These calculated values have been blurred a little, so none is exact.

Density functional theory with approximate r2SCAN (Ansatz, on VASP's structure, k points: 4) puts the change in electron Schottky barrier height for Si-site B at the junction of amorphous Ti0.50Si0.50 with Si (sample no. 7, layer 1, site no. 3, local environment: 4 Ti, 2 Si) at about 0.2 eV.
For the change in electron Schottky barrier height of the S-for-Ge substitution at plane 2, site 4 (2 Ge + 2 Si coordination) in wide sample 1 of the a-Ti0.50(Si,Ge)0.50-on-Si0.5Ge0.5 contact, approximate r2SCAN (VASP, relaxed) yields about 0.00 eV.
Method: approximate r2SCAN (VASP, relaxed, k points: 4); property: change in electron Schottky barrier height; structure: substitutional P on Si site 3 (3 Y and 3 Si neighbors) in the film of the amorphous Y0.33Si0.67/Si contact (sample 4); value: 0.05 eV.
The predicted change in electron Schottky barrier height for Ga_Si at the a-Ti0.50Si0.50/Si contact (plane 5, site 1, 4 Si neighbours, sample 3), using approximate r2SCAN (VASP, relaxed), is 0.86 eV.
We report the approximate r2SCAN (VASP, relaxed) change in electron Schottky barrier height for substitutional Se on Si site 4 (5 Ti and 2 Si neighbors) in the film of the amorphous Ti0.50Si0.50/Si contact (sample 10) as about 0.02 eV.
For reference, the approximate HSE06 (VASP, unrelaxed, k points: 2) change in electron Schottky barrier height for P for Ge in the film (site 6, with 5 Ti and 2 Si as neighbours) at a contact of amorphous Ti0.50(Si,Ge)0.50 on Si0.5Ge0.5, sample 6 is -0.1 eV.
Evaluating the change in electron Schottky barrier height for a-Ti0.50Si0.50/Si (wide contact sample 1, dopant: B_Si, plane 5, site 8, NN: 4 Si) with approximate r2SCAN (Ansatz, unrelaxed) gives about 0.50 eV.
Q: What is the approximate r2SCAN (Ansatz, on VASP's structure) change in electron Schottky barrier height for P_Si at the a-Co0.50Si0.50/Si contact (plane 3, site 3, 4 Si neighbours, sample 2)? A: about -0.56 eV.
With exchange and correlation described by approximate r2SCAN (VASP, relaxed), the change in electron Schottky barrier height for Se for Si in the film (site 8, with 7 Ti and 3 Si as neighbours) at a contact of amorphous Ti0.50Si0.50 on Si, sample 17 is 0.0 eV.
